Approximate values from a learned model for real and hypothetical materials.

compound  symmetry  theory  remark  result
CdxMg1−xSe (x = 0.8125)/InxAl1−xAs (x = 0.8125) heterojunction grown on GaSb(110)  -  ML-HSE06 + SOC  this method failed a lab check  electron barrier from the first layer into the second -0.27 eV
Cmcm HfSi2(001) on Pna21 MgSiN2(010)  -  ML-r²SCAN+rVV10 with HSE06 band edges  this method failed a lab check  electron barrier 2.58 eV
1L zirconium triselenide in contact with silver (110)  -  ML-r²SCAN+rVV10 with HSE06 band edges  this method failed a lab check  electron barrier 0.32 eV
orthorhombic LiDy2Te3 (0 1 0)  Immm  ML-r²SCAN+rVV10  -  work function 3.17 eV